These calculated values have been blurred a little, so none is exact

With approximate HSE06, we obtain for Au migration by the interstitial mechanism in AlN [P63mc] (wurtzite, charge +1) a kinetic barrier to long-range diffusion (within the (0 0 1) plane) of 0.8 eV.
With approximate HSE06, we obtain for N on the O sublattice and the Cu_i defect side by side in α-Al2O3 [R-3c] (remark: N_O–Cu_i(+5) may not be converged; N_O(+4) may not be converged) a pair binding energy for a Fermi level at the valence band's top of -2.53 eV.
Calculations on P on the Si sublattice in the first coordination shell of the V_C defect in 4H-SiC with approximate HSE06 yield a binding energy associated with P_Si(+1) + v_C(0) → P_Si–v_C(+1) of 0.93 eV.
With approximate HSE06, we obtain for Ga on the Sn sublattice with the F-on-O substitution as its nearest neighbour in rutile SnO2 a defect-pair binding energy for F_O(+1) + Ga_Sn(0) → F_O–Ga_Sn(+1) of 0.09 eV.
Calculations on a complex of arsenic in place of one germanium atom and a Sb_Ge substitution in germanium with approximate HSE06 yield a transition level above valence band (+2/0) of 0.79 eV.
Calculations on an Al atom occupying a Sc site paired with a F_O substitution in cubic Sc2O3 [Ia-3] with approximate HSE06 yield a complex binding energy for total charge -1 of 0.44 eV.
Calculations on the first-neighbour pair formed by the La_Zr substitutional defect and C at a site normally held by O in monoclinic ZrO2 with approximate HSE06 (remark: the host may rearrange around C_O–La_Zr(+5); C_O–La_Zr(+5) may not be converged) yield a transition level above valence band (+5/+3) of 2.24 eV.
Calculations on the C-on-O substitution adjacent to a vacancy on the O sublattice in HfZrO4 [Pc] (an ordered alloy) with approximate HSE06 yield a charge-conserving binding energy for C_O(-2) + v_O(-2) → C_O–v_O(-4) of 0.09 eV.
Calculations on interstitial Co, q = +1 in Si (diamond-cubic, unpaired electrons: 2) with approximate r2SCAN yield a diffusion barrier (in all three dimensions) of 1.12 eV.
Calculations on interstitial Au diffusion in SiGe [F-43m] (ordered zinc-blende, charge -1) with approximate r2SCAN yield a diffusion barrier (in all three dimensions) of 0.84 eV.
With approximate HSE06, we obtain for F occupying one O site directly beside the V_Sn defect in litharge-type SnO a binding energy (attraction positive) for F_O(+1) + v_Sn(-2) → F_O–v_Sn(-1) of 0.72 eV.
With approximate HSE06, we obtain for a complex of Cu at an interstitial site and Al on the Si sublattice at nearest-neighbour separation in α-quartz SiO2 a binding energy for all-neutral constituents of 6.18 eV.
Calculations on F on the O sublattice in the first coordination shell of one Al atom in place of a host Hf atom in monoclinic HfO2 [P21/c] with approximate HSE06 yield a binding energy, neutral complex from neutral partners of 5.35 eV.
With approximate HSE06, we obtain for the first-neighbour pair formed by C on the O sublattice and the W_In substitutional defect in cubic In2O3 (remark: the host may rearrange around C_O–W_In(+8); C_O–W_In(+8) may not be converged; C_O(+5) may not be converged; a level of C_O–W_In may be missing) a pair binding energy at total charge +8 of -4.57 eV.
Calculations on the Se_S-Ti_Mo pair in 2H-MoS2 with approximate HSE06 yield a neutral binding energy of -0.21 eV.
With approximate HSE06, we obtain for C on As's site next to Ga on As's site in zinc-blende GaAs [F-43m] a +1/0 level relative to the VBM of 0.18 eV.
With approximate HSE06, we obtain for the first-neighbour pair formed by the N_O substitutional defect and N occupying one O site in InGaZnO4 [P2/m] (an ordered alloy) a +1/-1 level, VBM-referenced of 2.44 eV.
With approximate HSE06, we obtain for a complex of Al substituting for B and C on the N sublattice at nearest-neighbour separation in bulk hexagonal BN a binding energy (attraction positive) for Al_B(0) + C_N(0) → Al_B–C_N(0) of -0.13 eV.
Calculations on the nearest-neighbour pair of C on the P sublattice and the O_P substitutional defect in zinc-blende InP with approximate HSE06 yield a binding energy with the Fermi level at the valence band's top of 0.46 eV.
With approximate HSE06, we obtain for O at a site normally held by C paired with the O_C substitutional defect at nearest-neighbour distance in diamond a +2/+1 level, VBM-referenced of 1.69 eV.
Calculations on La at a Hf site next to a P_Si substitution in zircon-type HfSiO4 with approximate HSE06 yield a binding energy (positive if they attract) (Fermi level at the valence band's top) of -0.57 eV.
Calculations on C on Ga's site next to a vacancy of Ga in wurtzite GaN with approximate HSE06 yield an energy released by the reaction C_Ga(+1) + v_Ga(+1) → C_Ga–v_Ga(+2) of 0.98 eV.
With approximate r2SCAN, we obtain for Mn(i), q = +2 in Si2N2O (orthorhombic, unpaired electrons: 5) a diffusion barrier (along [0 0 1]) of 0.9 eV.
With approximate HSE06, we obtain for an empty O lattice site paired with the N-on-O substitution at nearest-neighbour distance in alpha-quartz GeO2 [P3121] (remark: N_O–v_O(+1) has rearranged away from the named sites; N_O–v_O(0) has rearranged away from the named sites) a ε(+1/0) − E_V of 3.56 eV.